Output of a DFT surrogate for materials that may not exist:

Crystal	Symmetry	Functional	Result
AuK$_3$S$_{13}$	P2/c	ML-r²SCAN+rVV10 shifted to the HSE06 gap	optical anisotropy Δn (589 nm) 0.68
InBa$_3$O	Pm$\bar{3}$m	ML-r2SCAN	stiffness matrix element C$_{44}$ 19.3 GPa